Crystal & Symmetry & Theory & Lowest plasmon energy [eV] \\
\hline
Ag$_5$MgCa$_4$ & P4/mmm & ML-r2SCAN & 8.8 \\
Zr$_3$Mg$_2$Y$_2$ & C2/m & ML-r2SCAN & 13.3 \\
BaSrMg3NiSn3 & Amm2 & ML-r2SCAN & 11.6 \\
Pt$_3$Al$_2$Si$_5$ & Ibam & ML-r2SCAN & 20.0 \\
PtFeZrTi & P4mm & ML-r2SCAN & 13.5 \\
Nb3AuP & Cmcm & ML-r2SCAN & 19.2 \\
AlCaSi$_2$ & Cmcm & ML-r2SCAN & 14.7 \\
W$_3$Nb$_6$Ta & P2$_1$/m & ML-r2SCAN & 12.9 \\
Pd$_2$Mg$_3$La & Immm & ML-r2SCAN & 10.3 \\
CdHo$_2$Ge$_2$ & P4/mbm & ML-r2SCAN & 14.6 \\
VMn$_2$S$_4$ & P2$_1$/m & ML-r2SCAN+rVV10 & 19.6 \\
MoSc$_2$C$_3$ & C2/m & ML-r2SCAN & 14.7 \\
Ta3Sb2S6 & P63/mcm & ML-r2SCAN & 20.6 \\
AlAu$_6$CuSr$_2$ & C2/m & ML-r2SCAN & 9.1 \\
Ba2Au4AlGe3 & P-4m2 & ML-r2SCAN & 11.9 \\
Rh$_2$ZrB & P6$_2$22 & ML-r2SCAN & 14.4 \\
In$_5$PtCa & P4/mmm & ML-r2SCAN & 11.9 \\
Sn$_2$Ni$_2$Tb$_3$ & Immm & ML-r2SCAN & 13.6 \\
Nd$_2$AuY & Cmcm & ML-r2SCAN & 11.5 \\
Sc$_8$Mn & I4/mmm & ML-r2SCAN & 12.0 \\
Ni$_7$In$_2$Ta$_7$Mg$_2$ & Pmma & ML-r2SCAN & 17.1 \\
TaNbRhPd & I-4m2 & ML-r2SCAN & 11.9 \\
RhCoZrN & F$\bar{4}$3m & ML-r2SCAN & 13.0 \\
Pt$_3$Ag$_3$Cu$_2$Ba$_8$ & P2$_1$/m & ML-r2SCAN & 7.6 \\